Surrogate-model predictions

| crystal | space group | case | functional | remark | result |
|---|---|---|---|---|---|
| zinc-blende ZnS | - | Ge–vacancy defect pair (GeZn–VZn) | ML-predicted HSE06 | shallow levels aren't counted | (+2/0) transition level above the valence band 0.25 eV |
| wurtzite aluminum nitride | P63mc, hexagonal | Hf–K defect pair (Hf_{Al}–K_{i}) | surrogate HSE06 | shallow levels aren't counted | (+2/+1) double donor level above the valence band 4.15 eV |
| α-alumina | R-3c, rhombohedral | B–Li defect pair (BAl–LiAl) | ML-predicted HSE06 | - | E_bind for neutral pair from neutral constituents (energy released on pairing) 1.11 eV |
| calcium fluoride (CaF2) | Fm-3m, cubic | F–Li defect pair (F_{i}–Li_{i}) | ML-estimated HSE06 | - | E_bind for neutral pair from neutral constituents (energy released on pairing) 7.89 eV |
| monoclinic zirconia | - | C–O defect pair (C_{O}–O_{i}) | ML-estimated HSE06 | shallow levels aren't counted | (0/-2) transition level above the valence band 3.73 eV |
| diamond cubic silicon | Fd-3m, cubic | defect pair of interstitial Cl and interstitial vanadium | surrogate HSE06 | shallow levels aren't counted | (+1/0) donor level above the valence band 0.73 eV |
| monoclinic hafnium oxide | - | Sc–Si defect pair (ScHf–SiHf) | ML-predicted HSE06 | - | E_bind for (Sc_{Hf}–Si_{Hf})[-1] from Sc_{Hf}[-1] + Si_{Hf}[0] (energy released on pairing) 0.25 eV |
| zinc-blende silicon carbide | - | F–Mn defect pair (F_{i}–Mn_{i}) | ML-estimated HSE06 | - | E_bind for EF at midgap (energy released on pairing) 1.56 eV |
| β-gallium oxide | - | Ba–Co defect pair (Ba_{Ga}–Co_{i}) | ML-HSE06 | - | E_bind for neutral pair from neutral constituents (energy released on pairing) 3.53 eV |
| zinc oxide (ZnO) | P63mc, hexagonal | Zn-vacancy-assisted migration of Zn-site Ti, wurtzite, q=-2 | surrogate r²SCAN | - | migration barrier 1.41 eV |
| YAG (Y3Al5O12) | Ia-3d, cubic | C_{i} diffusion, garnet, q=-2 | ML-predicted HSE06 | - | migration barrier 1.41 eV |
| zinc selenide (ZnSe) | F-43m, cubic | Co_{i} diffusion, zinc-blende, q=+1 | estimated r²SCAN | - | migration barrier 0.44 eV |
| 2H-MoS2 | P63/mmc | K on Mo's site next to interstitial Cu | estimated HSE06 | shallow levels aren't counted | (0/-1) acceptor level above the valence band 0.46 eV |
| α-quartz SiO2 | P3221 | Li on Si's site next to P on O's site | ML-estimated HSE06 | - | E_bind for (Li_{Si}–P_{O})[0] from Li_{Si}[-1] + P_{O}[+1] (energy released on pairing) 6.43 eV |
| AlAs | F-43m | N migration by the interstitial mechanism, zinc-blende, charge +1 | ML-estimated HSE06 | - | migration barrier 1.78 eV |
| HZO (HfZrO4) | Pc, monoclinic | B–C defect pair (BHf–CHf), an ordered alloy | ML-HSE06 | - | E_bind for (B_{Hf}–C_{Hf})[+1] from B_{Hf}[0] + C_{Hf}[+1] (energy released on pairing) 1.34 eV |